Rough figures, taken from calculations and perturbed at random

We ran approximate HSE06 on a single W atom replacing Hf next to a single O vacancy in monoclinic HfO2 [P21/c] and found that its position of the +3/+2 level above the VBM is 3.05 eV.